Rough figures, taken from calculations and perturbed at random.

Approximate r2SCAN puts the migration barrier within the (0 0 1) plane for lanthanum-vacancy-assisted migration of lanthanum-site yttrium in hexagonal lanthanum oxide (triply negative) at 2.05 eV.
The value we adopt for the approximate r2SCAN ΔE_c (Si0.75Ge0.25 relative to Si) of the Si0.75Ge0.25/Si(001) interface (remark: the alloy is an ordered stand-in) is 0.12 eV.
What does approximate HSE06 give for the binding energy E_b for neutral defects (> 0 is attractive) of a defect pair of substitutional titanium on the aluminum site and substitutional yttrium on the aluminum site in AlN (aluminum nitride)? about 0.13 eV.
If approximate HSE06 is used for a defect pair of substitutional iron on the gallium site and substitutional scandium on the gallium site in GaN (gallium nitride), the resulting binding energy E_b for neutral defects (> 0 is attractive) is 0.4 eV.
For the ΔE_c (YOF relative to TeO3) of R-3m YOF(0001) on R-3c TeO3(0001), approximate r2SCAN+rVV10 with HSE06 band edges yields 5.48 eV.
With approximate r2SCAN, the ΔE_seg (GaN bulk → interface) for a substitutional Fe impurity (Al or Ga site) at the AlN/GaN(0001) interface (2.85 × 10¹⁴ atoms per square centimeter) is about -0.1 eV.
The approximate r2SCAN data give the site energy inside Si0.5Ge0.5 with respect to that inside Ge for substitutional Te on Ge or Si sites at the Si0.5Ge0.5/Ge(001) interface (1.55 × 10¹⁴ atoms per square centimeter) (remark: the alloy is an ordered stand-in) as -0.22 eV.
In the case of Si substituting for Al, Ga or In at the In0.5Al0.5P/In0.5Ga0.5P(001) interface (0.78 × 10¹⁴ atoms per square centimeter), the ΔE_seg (In0.5Al0.5P bulk → interface) from approximate r2SCAN is -0.14 eV.
We report the approximate HSE06 metastable ε(+/0) − E_v for Ga on Mg's site next to Ti on Mg's site in MgO (Fm-3m) as about 5.72 eV.
Our approximate r2SCAN estimate of the E_rel (substitutional, Si atomic layer 3, main interface site = 0) for Ge on (111) Si with Sb substitution for either Ge or Si at the interface (1.95 × 10¹⁴ atoms per square centimeter) is 0.02 eV.
The metastable ε(-/2-) − E_v that approximate HSE06 assigns to a lanthanum monovacancy in hexagonal lanthanum oxide (P-3m1) (remark: the host may rearrange around v_La(-1)) is 2.34 eV.
The binding energy E_b for P_C⁺ + F_i⁻ → (P_C–F_i)⁰ (> 0 is attractive) that approximate HSE06 assigns to a defect pair of substitutional phosphorus on the carbon site and the fluorine interstitial in 4H-silicon carbide is 0.66 eV.
For Pb in place of Ge or Si at the interface of Si on Si0.75Ge0.25(001) (1.66×10¹⁴ per cm²) (remark: the alloy is an ordered stand-in), the ΔE (substituting for Si in Si atomic layer 2, relative to the main interface site) at the approximate r2SCAN level of theory is -0.03 eV.
Our approximate HSE06 estimate of the binding energy E_b for neutral defects (> 0 is attractive) for a defect pair of substitutional magnesium on the copper site and an oxygen monovacancy in cuprite cuprous oxide (remark: Mg_Cu–v_O(0) has rearranged away from the named sites) is 0.79 eV.
